These calculated values have been blurred a little, so none is exact.

Checked the approximate HSE06 metastable triple donor level (+3/+2) above Ev for As vacancy in zinc-blende GaAs (F-43m) (remark: v_As can rearrange into a lower defect) and got about 0.0 eV.
Within approximate HSE06 with spin–orbit coupling, the valence band lineup (first layer measured from the second layer) for the germanium/Al0.125Ga0.875P0.8125Sb0.1875 interface (substrate: Ge(110)) comes to 0.62 eV.
The free energy of grain boundary segregation for Na solute in hcp Co at 600 K, according to approximate r2SCAN, is -0.85 eV.
The predicted binding energy Eb for Ti_Hf× + O_i•• → (Ti_Hf–O_i)•• (> 0 is attractive) for a Ti–O defect pair (Ti_Hf–O_i) in HfO2 (Pca2_1) (remark: the host may rearrange around O_i(+2)), using approximate PBE0, is 0.43 eV.
For Sb in place of Ge or Si at the interface of Si0.75Ge0.25 on Si(110) (1.19×10¹⁴ per cm²) (remark: the alloy is an ordered stand-in), the ΔE_seg (Si0.75Ge0.25 bulk → interface) expected from approximate HSE06 is 0.04 eV.
When an As–As defect pair (As_Te–As_Te) in CdTe (remark: the host may rearrange around As_Te–As_Te(0); a lower state of As_Te–As_Te(-1) may be missing) is treated with approximate HSE06, the metastable acceptor level (0/-1) below Ec is 1.40 eV.
For N on O's site next to a vacancy of Sn in alpha-SnO (P4/nmm), approximate HSE06 gives the binding energy Eb for neutral pair from neutral constituents (> 0 is attractive) as -0.92 eV.
[approximate r2SCAN] The acceptor level (0/-1) above Ev for a C–Cu defect pair (C_Si–Cu_i) in α-quartz SiO2 (P3_221) (remark: the host may rearrange around C_Si–Cu_i(-1); C_Si–Cu_i can rearrange into a lower defect) is about 4.36 eV.
The energy of the substitutional solute in the first atomic layer on the Ge side, relative to the primary interface site for Sb incorporated on Ge or Si sites at the boundary between the Ge layer and the underlying Si(110) (1.59×10¹⁴ cm⁻²), according to approximate r2SCAN, is 0.02 eV.
Evaluating the binding energy Eb for V_O•• + V_O•• → (V_O–V_O)•••• (> 0 is attractive) for a vacancy–vacancy defect pair (V_O–V_O) in rutile SnO2 (remark: v_O–v_O(+4) may not be converged) with approximate HSE06 gives -1.09 eV.
With approximate r2SCAN, the three-dimensional migration energy for vacancy-assisted diffusion of substitutional S on O sites in TiO2 (I4_1/amd, anatase, charge state +2) is about 2.0 eV.
